Task: estimate the ML-r2SCAN result for KAl4FeCo5 (P4/mmm).
Answer: imaginary relative permittivity (2nk) at 633 nm 18.2